Estimates, from a fitted model

Tl5Cd2I4F5 is described by an ML-estimated band gap of 2.86 eV.

It is well established that the ML-estimated bulk modulus B of CrYIn5 is 81 GPa.

Correction: the ML-estimated bulk modulus of GaAs4 is 49.8 GPa.

Chapter 3 focuses on Ag2CoSb2H2O6, with an ML-estimated hardness of 4.01 GPa.